# Output of a DFT surrogate for real and hypothetical materials (not calculations)

* Nd2Mo3O12 (C2/c): ML-DFT-r2SCAN rigidity modulus 30.9 GPa
* AgNO3 (R3c), Sb on Ag's site: ML-DFT-HSE06 (remark: further charges may be stable) trap level Et − Ev (+1/0) 2.14 eV
* single-layer GeS/Ru(0001) interface: ML-r²SCAN+rVV10 unrelaxed separation energy per unit area 2.50 J/m^2
* Pd₆Ba₂GeAs (#166): ML-DFT-r2SCAN predicted Eg 0.00 eV
* Nb in Ni at 400 K: ML-DFT-r2SCAN ΔG_seg at grain boundaries -0.62 eV
* tetragonal YSi₂(001)/V₃B₂(100) interface: ML-r²SCAN+rVV10 (remark: this method failed a lab check) ideal work of separation 4.29 J/m^2
* Ag₂SO₄(011)/AlAs(100) interface: ML-r²SCAN+rVV10 (remark: this method failed a lab check) ideal work of separation 1.54 J/m^2
* BiGa₄Sb₃ (#31), neutral Bi vacancy, Bi-rich: ML-DFT-r2SCAN energy of formation 2.24 eV
* amorphous Si–Te (58 at.% Si and 42 at.% Te): ML-DFT-HSE06 (remark: a learned potential made the glass) predicted electronic gap not counting tail states 1.68 eV
* In₀.₁₈₇₅Al₀.₈₁₂₅As₀.₈₁₂₅Sb₀.₁₈₇₅/CdMgSe (43.75% Cd) heterojunction, coherently strained to (001)-oriented InP: ML-HSE06 + spin-orbit coupling (remark: this method failed a lab check) conduction band discontinuity ΔEc (positive if higher in Cd₀.₄₃₇₅Mg₀.₅₆₂₅Se) -0.51 eV
* amorphous Ca–Mg–N (68 at.% Ca, 17 at.% Mg and 15 at.% N, 2.611 g/cm3): ML-r²SCAN+rVV10 (remark: a learned potential made the glass) formation energy -0.17 eV atom⁻¹
* CrOHCl₂ (#70), (001)-oriented surface, from the bulk band edges: ML-r²SCAN+U valence band maximum below the vacuum level 7.14 eV
* PbW₆Ta₁₃ (#123): ML-r²SCAN+rVV10 enthalpy of formation 0.00 eV atom⁻¹
* Sc16Cu4Ir5Pt15 (P-1): ML-DFT-r2SCAN plasma frequency 2.92 eV
* TaAlO₄ (#119), N-on-O substitution: ML-DFT-HSE06 (remark: further charges may be stable) acceptor ionization energy (0/-1) 1.98 eV
* Pt₃Sn(111)/CaF₂(110) interface: ML-r²SCAN+rVV10 with HSE06 band edges barrier height ΦBn 4.92 eV
* Na16Sc9In3Ge4Se8S24 (R-3m): ML-DFT-r2SCAN average electron effective mass 0.71 m_e
* AgNH₃Br (#4): ML-DFT-r2SCAN mh* 1.38 m_e
* single-layer WSi₂N₄/TiC(100) interface: ML-r²SCAN+rVV10 unrelaxed separation energy per unit area 0.40 J/m^2
* Ca₀.₅Pb₀.₅ZrO₃/Ba₀.₅Ca₀.₅Zr₀.₇₅Ge₀.₂₅O₃ heterojunction, coherently strained to (001)-oriented Sr₀.₅Ca₀.₅Zr₀.₇₅Ti₀.₂₅O₃: an ML model of a dielectric-dependent hybrid + spin-orbit coupling (remark: this method failed a lab check) conduction band discontinuity ΔEc (positive if higher in Ba₀.₅Ca₀.₅Zr₀.₇₅Ge₀.₂₅O₃) -0.05 eV
* YTa4Nb (P-3m1): ML-DFT-r2SCAN bulk modulus K 139 GPa
* Ga3Ag6B3Se4S8 (C2/m), Ga vacancy: ML-r²SCAN with HSE06 band edges (remark: further charges may be stable) acceptor ionization energy (0/-1) 0.52 eV
* KTaO₃/La₀.₅Y₀.₅ScO₃ heterojunction, coherently strained to (001)-oriented KTa₀.₂₅Sb₀.₇₅O₃: an ML model of a dielectric-dependent hybrid + spin-orbit coupling (remark: this method failed a lab check) conduction band discontinuity ΔEc (positive if higher in La₀.₅Y₀.₅ScO₃) 2.68 eV
* V5Si3 (P63/mcm): ML-DFT-r2SCAN αV/3 at room temperature 7.5 ppm/K